Machine-learning estimates, not calculations

Q: What does ML-HSE give for a complex of phosphorus substituting for silicon and germanium substituting for silicon in β-SiC?
A: The binding energy ((Ge_Si-P_Si)⁺ from Ge_Si⁰ + P_Si⁺, energy cost of separating the pair) is -0.01 eV.

Q: What does ML-HSE give for a complex of manganese in an interstitial position and hafnium substituting for aluminum in wurtzite AlN?
A: The binding energy ((Hf_Al-Mnᵢ)⁴⁺ from Hf_Al⁺ + Mnᵢ³⁺, energy cost of separating the pair) is -1.49 eV.

Q: What does ML-estimated HSE give for a complex of carbon in an interstitial position and a substitutional iron dopant in diamond cubic Si?
A: The binding energy (neutral defects, energy cost of separating the pair) is 1.19 eV.

Task: estimate the estimated HSE result for Sn on La's site next to interstitial C in rhombohedral LaAlO3 (R-3c).
Answer: binding energy ((Sn_La-Cᵢ)³⁻ from Sn_La⁻ + Cᵢ²⁻, energy cost of separating the pair) 0.95 eV